Properties predicted by machine learning (not simulated directly)

According to ML-r²SCAN with HSE06's shift, amorphous MgO-doped SnO2 (18 mol% MgO) (remark: a learned potential made the glass; this method failed a lab check) has a predicted Tauc gap of 2.41 eV.

At the ML-r²SCAN+rVV10 level, a-HfO2-MgO-SiO2-Al2O3 (17.5 mol% MgO, 16.5 mol% SiO2 and 3.1 mol% Al2O3, balance HfO2) (remark: a learned potential made the glass) shows a formation energy of -3.48 eV/atom.

According to ML-DD-RSH-CAM, H_i in NaNdO2 (I41/amd) (remark: further charges may be stable; 4f levels left out) has a transition level above valence band (0/-1) of 5.03 eV.

According to ML-DFT-r2SCAN, SrBiF5 (C2/c) has an electronic permittivity of 2.62.

According to ML-r²SCAN+rVV10 with HSE06 band edges, PdBi2/monolayer arsenene (remark: this method failed a lab check) has an electron barrier of 0.50 eV.

According to ML-HSE06+SOC, CdSe/Cd0.8125Mg0.1875Se on ZnS0.3125Te0.6875(001) (remark: this method failed a lab check) has a hole barrier from the first layer into the second of 0.15 eV.

According to ML-DFT-HSE06, Rb3Tl3PtO8 (R-3m) has a predicted band gap of 2.16 eV.

According to ML-r²SCAN, quasi-harmonic to first order, GaIn2Nb3O12 (C2) has a mean linear thermal expansion at 300 K by r2SCAN of 6.8 10⁻⁶/K.

According to ML-DFT-HSE06, NiSnF6 (R-3) has an electronic permittivity of 2.25.

At the ML-r²SCAN+rVV10 with HSE06 band edges level, zinc-blende BN (110) on a hexagonal CaIn2P2 (0001) substrate shows a valence offset (film less substrate) of -3.24 eV.

According to ML-DFT-r2SCAN, the (015) face of ferric antimonate (FeSbO4) (Pnc2) has an ionization energy of 6.93 eV.

According to ML-r²SCAN+rVV10, Ta2H8Hg3NSb3Se8 (Aem2) has a mean electron mass of 0.62 m_e.